Rough figures, taken from calculations and perturbed at random.

Checked the approximate PBE0 binding energy of the complex for F_O[1-] + P_Si[5-] ⇌ (F_O-P_Si)[6-] (positive means attraction) for a P–F defect pair (P_Si–F_O) in hafnon (HfO4Si) (remark: some electrons of F_O–P_Si(-6) may be the host's own; F_O–P_Si(-6) may not be converged; the host may rearrange around F_O–P_Si(-6); the host may rearrange around F_O(-1); some electrons of P_Si(-5) may be the host's own; P_Si(-5) may not be converged) and got about 1.6 eV.
With approximate r²SCAN, the binding energy of the complex for N_O[0] + Va_Sc[3-] ⇌ (N_O-Va_Sc)[3-] (positive means attraction) for a vacancy–N defect pair (Va_Sc–N_O) in bixbyite O3Sc2 is -0.1 eV.
With exchange and correlation described by approximate r²SCAN, the activation energy of diffusion for Ga migration by the vacancy mechanism in Au (Fm-3m, fcc, on Au's site, paired with a vacancy of Au) is 0.72 eV.
Question: For F_i migration in fcc Ag, what is the E_m (3D) in approximate r²SCAN? Answer: 0.13 eV.
As for I-43m Li3NbO4(100) on P4mm PbTiO3(210), the work of separation with approximate r²SCAN+rVV10 comes out at about 1.28 J/m2.
Within approximate r²SCAN (VASP, unrelaxed, k points: 3), the segregation energy E_seg from the bulk for S for Si in plane 4 (site 8, with 4 Si as neighbours) at a contact of amorphous Ti0.50Si0.50 on Si, wide sample 7 comes to about -0.65 eV.
Note that the approximate r²SCAN+rVV10 work of separation for a NaTmS2(0001) (R-3m)/Sr2PdO3(001) (Immm) junction is about 0.8 J/m2.
Modelling R3m MoS2(0001) on Pnma SrIn2O4(100) with approximate r²SCAN+rVV10 with HSE06 band edges, one finds that the valence band lineup (film measured from the substrate) is about 0.56 eV.
The predicted valence band lineup (film measured from the substrate) for the CaMg2Sb2(10-11) (P-3m1)/MgO(100) (Fm-3m) heterointerface, using approximate r²SCAN+rVV10 with HSE06 band edges, is 2.89 eV.
The approximate HSE number for the (0/1-) acceptor level above the valence band of a vacancy–P defect pair (Va_Mo–P_S) in 2H-MoS2 (P63/mmc) (remark: P_S–v_Mo(0) can rearrange into a lower defect; P_S–v_Mo(-1) can rearrange into a lower defect; P_S–v_Mo can rearrange into a lower defect) is 0.15 eV.
Approximate r²SCAN+rVV10 puts the work of separation for a K(100) (Im-3m)/YTaO4(001) (P2/c) junction (remark: this method failed a lab check: work of separation) at about 0.2 J/m2.
